Surrogate-model predictions (not calculations).

Task: estimate the ML-DFT-r2SCAN result for Sc6Zn8Co2Rh5 (C2).
Answer: plasma frequency 2.5 eV

Task: estimate the ML-DFT-r2SCAN result for TlIn2RuO8 (P6_3/mmc, no. 194).
Answer: plasma frequency 1.1 eV

Task: estimate the ML-DFT-r2SCAN result for Sc4AgZn5 (P4/mmm).
Answer: plasma frequency 3.9 eV

Q: What does ML-DFT-r2SCAN give for BaSc4Al5 (P4/mmm)?
A: The plasma frequency is 3.1 eV.

Task: estimate the ML-DFT-r2SCAN result for VW2Mo5 (I4/mmm, no. 139).
Answer: plasma frequency 7.3 eV

Task: estimate the ML-r2SCAN+rVV10 result for TaPtS2 (P2_1/c, no. 14).
Answer: plasma frequency 1.5 eV

Q: What does ML-DFT-r2SCAN give for Pt5Cu4Al (P4/mmm, no. 123)?
A: The plasma frequency is 6.2 eV.

Task: estimate the ML-DFT-r2SCAN result for Mg2IrPtAu2 (P63/mmc).
Answer: plasma frequency 4.4 eV

Task: estimate the ML-DFT-r2SCAN result for Mg3AuZn2 (Cmmm).
Answer: plasma frequency 7.8 eV

Task: estimate the ML-DFT-r2SCAN result for V6TiFe5 (Immm, no. 71).
Answer: plasma frequency 4.0 eV

Q: What does ML-DFT-r2SCAN give for Cu3AuMn3 (P-1)?
A: The plasma frequency is 3.6 eV.

Q: What does ML-DFT-r2SCAN give for Ca3Pd3Mg (Cmcm, no. 63)?
A: The plasma frequency is 3.9 eV.

Q: What does ML-r2SCAN+rVV10 give for TaTiS4 (C2/m)?
A: The plasma frequency is 3.5 eV.

Q: What does ML-DFT-r2SCAN give for Nb5Co3 (I4/mcm, no. 140)?
A: The plasma frequency is 2.4 eV.

Q: What does ML-DFT-r2SCAN give for Hf2Ir5Si3 (Cmc2_1, no. 36)?
A: The plasma frequency is 2.1 eV.

Q: What does ML-DFT-r2SCAN give for VNiSi5 (P4/mmm, no. 123)?
A: The plasma frequency is 3.5 eV.